Rough figures, taken from calculations and perturbed at random

Q: What does approximate HSE06 give for C on O's site next to Y on Hf's site in monoclinic HfO2 (space group P21/c) (remark: C_O–Y_Hf(+5) has rearranged away from the named sites; C_O–Y_Hf(+5) may not be converged; the host may rearrange around C_O(+6); C_O(+6) may not be converged)?
A: The binding energy (positive if they attract) (C_O(+6) + Y_Hf(-1) → C_O–Y_Hf(+5)) is 1.65 eV.

Task: estimate the approximate HSE06 result for Ga on Si's site next to Mg on Si's site in α-quartz SiO2 (space group P3221) (remark: Ga_Si–Mg_Si(-3) may not be converged).
Answer: binding energy (positive if they attract) (Fermi level at the conduction band's bottom) -1.85 eV

Task: estimate the approximate HSE06 result for N on C's site next to S on C's site in 4H-SiC (space group P63mc).
Answer: binding energy (positive if they attract) (N_C(+1) + S_C(0) → N_C–S_C(+1)) 0.68 eV